Predictions of a model fitted to DFT for real and hypothetical materials (not simulated directly)

When bilayer ErCCl is calculated with ML-r2SCAN+rVV10 (remark: this method failed a lab check), the W_sep is 0.248 J/m^2. We ran ML-r2SCAN+rVV10 on the Sb2GaSe2 bilayer (remark: this method failed a lab check) and found that its W_sep is 0.288 J/m^2. When the CaHfBr6 bilayer is calculated with ML-r2SCAN+rVV10 (remark: this method failed a lab check), the W_sep is 0.204 J/m^2. When the In2S5 bilayer is calculated with ML-r2SCAN+rVV10 (remark: this method failed a lab check), the W_sep is 0.380 J/m^2.